# Approximate values from a learned model for possibly hypothetical materials (not calculations)

1. La7Cu9AsRu4 [Amm2], (010) slab: ML-r²SCAN γ_surf 1.03 J/m2
2. glassy Bi0.88La0.12O0.95N0.37: ML-r²SCAN (remark: a learned potential made the glass) static dielectric constant 26.0
3. Cu [I41/amd], dilute Zn solute: ML-r²SCAN dissolution energy from the elemental solute -0.24 eV
4. Ag2MgSiSe3S [Cm]: ML-r²SCAN hole effective mass 0.98 m0
5. melt-quenched amorphous Fe65Ni2B33 (at.%): ML-r²SCAN (remark: a learned potential made the glass) energy of formation from the elements -0.03 eV per atom
6. P63/mcm Hf5Si3(10-10) on P63/mmc SrCuAs(10-10), fit 3: ML-r2SCAN+rVV10 with HSE06 band edges (remark: this method failed a lab check) n-SBH 0.56 eV
7. glassy Sb6Te13S81 (at.%): ML-r2SCAN+rVV10 (remark: a learned potential made the glass) dens. 2.93 g/cm3
8. Be2AsN3 [Cmc21], (110) slab, from the bulk band edges: ML-r²SCAN valence band maximum below the vacuum level 6.67 eV
9. ruthenium(0001)/tin dioxide (110): ML-r2SCAN+rVV10 with HSE06 band edges n-SBH 0.03 eV
10. magnesium silicon nitride (010) [Pna21]/thallium bismuth sulfide (10-14) [R-3m] heterointerface: ML-r2SCAN+rVV10 with HSE06 band edges valence-band edge of the film above that of the substrate -1.59 eV
11. LuPtIn [P-62m]: ML-r²SCAN ωp 4.08 eV
12. glassy Y0.67Mg0.33O0.68N0.44: ML-r2SCAN+rVV10 (remark: a learned potential made the glass) dens. 4.52 g/cm3